* Cs4KZr2I13Cl2 [#25]: ML-r²SCAN with spin–orbit coupling r2SCAN gap with the coupling 1.20 eV
* Sr3SnO2Cl6 [#60]: ML-r²SCAN with spin–orbit coupling r2SCAN gap with the coupling 4.21 eV
* RaSr3BiF5 [P4/nmm]: ML-r²SCAN with spin–orbit coupling r2SCAN gap with the coupling 1.20 eV
* KGd3O4I2 [#223]: ML-r²SCAN with spin–orbit coupling r2SCAN gap with the coupling 3.08 eV
* Pb3H2AgI3O3 [#14]: ML-r²SCAN with spin–orbit coupling r2SCAN gap with the coupling 2.14 eV
* Sr3LaSb2N [#5]: ML-r²SCAN with spin–orbit coupling r2SCAN gap with the coupling 0.79 eV
* Na2Pd2GeS4 [#13]: ML-r²SCAN with spin–orbit coupling r2SCAN gap with the coupling 1.15 eV
* RbSbO(OH)4 [P1]: ML-r²SCAN with spin–orbit coupling r2SCAN gap with the coupling 4.04 eV
* Zn2Bi2S5 [#160]: ML-r²SCAN with spin–orbit coupling r2SCAN gap with the coupling 0.61 eV
* C5H16Cl2O9P2Zn [#2]: ML-r²SCAN with spin–orbit coupling r2SCAN gap with the coupling 5.27 eV
* Ti2Zn3Fe2O9 [#2]: ML-r²SCAN with spin–orbit coupling r2SCAN gap with the coupling 0.88 eV
* MgBe2(PO4)2 [#163]: ML-r²SCAN with spin–orbit coupling r2SCAN gap with the coupling 6.76 eV
* Gd2H2BrCl3 [P1]: ML-r²SCAN with spin–orbit coupling r2SCAN gap with the coupling 3.23 eV
* KPdPaS3 [Cmcm]: ML-r²SCAN with spin–orbit coupling r2SCAN gap with the coupling 0.70 eV
* KSr2IO6 [#146]: ML-r²SCAN with spin–orbit coupling r2SCAN gap with the coupling 3.41 eV
* NaPtFO6 [#149]: ML-r²SCAN with spin–orbit coupling r2SCAN gap with the coupling 1.07 eV